Output of a DFT surrogate for materials that may not exist (not first-principles results).

When Ta4Cr4Pt5 in I4/m is calculated with ML-r²SCAN, the permittivity at 633 nm (ε1) is 2.9. We ran ML-r2SCAN shifted to the HSE06 gap on Na3Y2(BO3)3 in C2/c and found that its onset of direct absorption at 10 per μm is 7.52 eV. When Nb9O21(AsO4) in C2 is calculated with ML-r²SCAN, the hole density of states mass is 6.3 m_e. We ran ML-r²SCAN on PdAg6Au in P4/mmm and found that its highest plasma frequency is 7.32 eV. We ran ML-r²SCAN on a neutral O vacancy in KBa7Zr4Ta4O24 in P-43m and found that its change of the net moment by a vacancy is 0.010 μB. We ran ML-r²SCAN on Cu5Ag2Zn4 in C2/m and found that its interband ε2 (1.5 eV) is 5.10. When HoPt3 in Pm-3m is calculated with ML-r²SCAN, the density is 18.3 g/cm³. We ran ML-r²SCAN on Rh2CdZn in Fm-3m and found that its hydrostatic bulk modulus is 172 GPa. When BaGeTe2 in R3m (at 300 K) is calculated with ML-r2SCAN+rVV10, the median free path (heat carriers) is 9.1 nm. When BaCu(SeO3)2 in Pmn2_1 is calculated with ML-HSE, the estimated band gap with spin-orbit coupling is 3.72 eV. When Ba12Hf6Ge5TiO36 in P4/mmm is calculated with ML-r2SCAN, of the electrons alone, at long wavelengths, the birefringence is 0.015. When BaAg2PbSeS3 in P1 is calculated with ML-r2SCAN+rVV10, the estimated least direct gap slope with log volume is 1.96 eV.